According to ML-r²SCAN+rVV10, Pd3ZrTe4 in P-43m has an Im ε_inter at ħω = 1 eV of 15.2.

According to ML-r²SCAN+rVV10 and r²SCAN, Ba3CdTe4 in Cmmm has a highest polar longitudinal optical phonon frequency of 145 cm-1.

According to ML-DFT (r2SCAN), PtRh2W in I-4m2 has a ρ × λ (best axis) of 8.1 ×10⁻¹⁶ Ω m².

At the ML-DFT (r2SCAN) level, Pt4B in Ccce shows a Re(ε) at 633 nm of -9.1.